Estimates for ideal, clean interfaces

ML-predicted r2SCAN+rVV10 run on Pa-3 PdAs2(100) on F-43m TiNiSn(110) (remark: this method failed a lab check: work of separation) finished: work of separation (WoS) = 2.58 J m⁻²
ML-predicted r2SCAN+rVV10 run on Ca3BiN(110)/Pb3O4(100) interface finished: work of separation (WoS) = 1.37 J m⁻²
ML-predicted r2SCAN+rVV10 run on BaAg5(0001)/Ti3AlN(111) interface finished: work of separation (WoS) = 2.65 J m⁻²
ML-predicted r2SCAN+rVV10 run on R-3m CdCl2(0001) on F-43m GaN(110) finished: work of separation (WoS) = 0.33 J m⁻²
ML-predicted r2SCAN+rVV10 run on MoGe2(001)/Mg(10-11) interface finished: work of separation (WoS) = 2.34 J m⁻²
ML-predicted r2SCAN+rVV10 run on ZrS(001)/HfSe3(101) interface (remark: this method failed a lab check: work of separation) finished: work of separation (WoS) = 0.47 J m⁻²
ML-predicted r2SCAN+rVV10 run on YP(100)/MoP2(010) interface finished: work of separation (WoS) = 0.9 J m⁻²
ML-predicted r2SCAN+rVV10 run on IrGe(011)/RbTbSe2(0001) interface (remark: this method failed a lab check: work of separation) finished: work of separation (WoS) = 0.44 J m⁻²